- Ba2Sc3Sn2O2 in I4/mmm, (101) surface: ML-r²SCAN work function 2.44 eV
- AgPtBa₂(2 1 0) surface in Amm2: ML-r²SCAN work function 2.39 eV